Neural-network predictions for known or invented materials (not first-principles results).

crystal & functional & remark & W_sep [J/m²] \\
\hline
B-terminated aluminium diboride-structured YB2(0001)–K(110) interface & ML-r²SCAN+rVV10 & this method failed a lab check & 1.9 \\
Hf-terminated orthorhombic perovskite-structured SrHfO3(101)–Zr(0001) interface & ML-r²SCAN+rVV10 & this method failed a lab check & 2.0 \\
Li(110) on Li2SiO3(100) (lithium metasilicate structure) & ML-r²SCAN+rVV10 & this method failed a lab check & 0.5 \\
Cu3Au(111) on Al-ended LiAlO2(101) (γ-LiAlO2 structure) & ML-r²SCAN+rVV10 & this method failed a lab check & 1.2 \\
berlinite-structured GaPO4(01−12)–Sb(0001) interface & ML-r²SCAN+rVV10 & this method failed a lab check & 0.3 \\
scheelite-structured HfGeO4(001)–Mg(0001) interface & ML-r²SCAN+rVV10 & this method failed a lab check & 1.3 \\
Pt-terminated delafossite-structured PtCoO2(0001)–Cd(0001) interface & ML-r²SCAN+rVV10 & this method failed a lab check & 3.6 \\
ζ-Fe2N-structured Mo2C(111)–Y(0001) interface & ML-r²SCAN+rVV10 & this method failed a lab check & 3.5 \\
MnP-structured PdSi(011)–V(110) interface & ML-r²SCAN+rVV10 & this method failed a lab check & 4.0 \\
W-terminated tungsten carbide-structured WC(0001)–Bi(0001) interface & ML-r²SCAN+rVV10 & this method failed a lab check & 1.5 \\
wolframite-structured MgWO4(010)–TiAl(101) interface & ML-r²SCAN+rVV10 & this method failed a lab check & 1.2 \\
Si3N4(10−10) (α-silicon nitride type)–Sc(0001) interface & ML-r²SCAN+rVV10 & this method failed a lab check & 3.9 \\
N-terminated ε-Fe2N-structured Ta2N(−12−11)–Ga(010) interface & ML-r²SCAN+rVV10 & this method failed a lab check & 2.4 \\
Pd(001) on O-ended PtCoO2(0001) (delafossite structure) & ML-r²SCAN+rVV10 & this method failed a lab check & 2.8 \\
Os(0001) on BaO(110) (rock salt structure) & ML-r²SCAN+rVV10 & this method failed a lab check & 1.3 \\
cuprite-structured Cu2O(111)–Rh(001) interface & ML-r²SCAN+rVV10 & this method failed a lab check & 2.7 \\